# Values estimated by a neural network for real and hypothetical materials (not simulated directly)

PuSi (space group Pnma), (100) surface by ML-DFT (PBEsol) -> E_vac − E_F 2.79 eV
Nb3ZnOs (space group R-3m), (0001) surface by ML-r2SCAN meta-GGA -> E_vac − E_F 4.20 eV
orthorhombic Sr2CuCoN2 (space group No. 47), (001) face by ML-r2SCAN meta-GGA -> E_vac − E_F 1.87 eV
Ta2WSb (space group P4/nmm), (103) surface by ML-r2SCAN meta-GGA -> E_vac − E_F 4.30 eV
rhombohedral Sn2BO (space group No. 166), (01-18) face by ML-r2SCAN meta-GGA -> E_vac − E_F 4.21 eV
orthorhombic BaIr2In5 (space group No. 71), (100) face by ML-r2SCAN meta-GGA -> E_vac − E_F 3.83 eV
TiRh3Pd2 (space group P-3m1), (0001) surface by ML-r²SCAN+rVV10 -> E_vac − E_F 4.95 eV
trigonal Zn3MoAl2 (space group No. 164), (01-12) face by ML-r2SCAN meta-GGA -> E_vac − E_F 4.48 eV
orthorhombic Sr3In11 (space group No. 71), (011) face by ML-r²SCAN+rVV10 -> E_vac − E_F 3.73 eV
monoclinic GeRu8 (space group No. 10), (001) face by ML-r2SCAN meta-GGA -> E_vac − E_F 4.73 eV
monoclinic Hf2GeO2 (space group No. 11), (011) face by ML-DFT (PBEsol) -> E_vac − E_F 3.97 eV
Pd5Ge (space group C2/m), (20-3) surface by ML-r2SCAN meta-GGA -> E_vac − E_F 4.94 eV